Predictions of a model fitted to DFT for known or invented materials.

With ML-r2SCAN, we obtain for Mg-doped Mo at 800 K a grain boundary segregation free energy of -0.49 eV.

With ML-r2SCAN, we obtain for Sc-doped Ti at 850 K a grain boundary segregation free energy of -0.11 eV.

With ML-r2SCAN, we obtain for Zn in Au at 550 K a grain boundary segregation free energy of -0.18 eV.

Calculations on B-doped Ru at 500 K with ML-r2SCAN yield a grain boundary segregation free energy of -1.69 eV.

Calculations on Ta-doped Ni at 700 K with ML-r2SCAN yield a grain boundary segregation free energy of -0.51 eV.

With ML-r2SCAN, we obtain for Br in Rh at 650 K a grain boundary segregation free energy of -1.39 eV.

Calculations on B-doped Ni at 600 K with ML-r2SCAN yield a grain boundary segregation free energy of -1.62 eV.

Calculations on Mg in Al at 550 K with ML-r2SCAN yield a grain boundary segregation free energy of -0.32 eV.

Calculations on Pt-doped Au at 750 K with ML-r2SCAN yield a grain boundary segregation free energy of -0.06 eV.

Calculations on Y dissolved in Co (hcp) at 550 K with ML-r2SCAN yield a grain boundary segregation free energy of -1.38 eV.

Calculations on W-doped Al at 700 K with ML-r2SCAN yield a grain boundary segregation free energy of -0.35 eV.

With ML-r2SCAN, we obtain for Sb-doped Cu at 650 K a grain boundary segregation free energy of -0.72 eV.

Calculations on In-doped Ti at 900 K with ML-r2SCAN yield a grain boundary segregation free energy of -0.23 eV.

With ML-r2SCAN, we obtain for Ba-doped Rh at 850 K a grain boundary segregation free energy of -2.13 eV.

Calculations on Sr in Mo at 550 K with ML-r2SCAN yield a grain boundary segregation free energy of -2.24 eV.

With ML-r2SCAN, we obtain for I-doped Rh at 550 K a grain boundary segregation free energy of -1.33 eV.

Calculations on F-doped Al at 900 K with ML-r2SCAN yield a grain boundary segregation free energy of -0.72 eV.

Calculations on Mn-doped Ag at 400 K with ML-r2SCAN yield a grain boundary segregation free energy of -0.02 eV.

Calculations on S-doped Cu at 650 K with ML-r2SCAN yield a grain boundary segregation free energy of -0.97 eV.

With ML-r2SCAN, we obtain for Hf-doped Ta at 650 K a grain boundary segregation free energy of -0.45 eV.

Calculations on In-doped Au at 600 K with ML-r2SCAN yield a grain boundary segregation free energy of -0.25 eV.

Calculations on Y in Ti at 450 K with ML-r2SCAN yield a grain boundary segregation free energy of -0.28 eV.

With ML-r2SCAN, we obtain for Os-doped Ni at 800 K a grain boundary segregation free energy of -0.15 eV.

Calculations on Hg in Cu at 750 K with ML-r2SCAN yield a grain boundary segregation free energy of -0.52 eV.

With ML-r2SCAN, we obtain for Pb-doped Ir at 900 K a grain boundary segregation free energy of -1.27 eV.

With ML-r2SCAN, we obtain for I-doped Pt at 500 K a grain boundary segregation free energy of -1.06 eV.

With ML-r2SCAN, we obtain for P-doped Al at 500 K a grain boundary segregation free energy of -0.60 eV.

With ML-r2SCAN, we obtain for Mg in Cu at 900 K a grain boundary segregation free energy of -0.44 eV.

With ML-r2SCAN, we obtain for Bi-doped Cu at 500 K a grain boundary segregation free energy of -1.04 eV.

With ML-r2SCAN, we obtain for Zr in Pt at 600 K a grain boundary segregation free energy of -0.18 eV.

With ML-r2SCAN, we obtain for Si-doped Co at 850 K a grain boundary segregation free energy of -0.28 eV.

With ML-r2SCAN, we obtain for O-doped Rh at 550 K a grain boundary segregation free energy of -1.19 eV.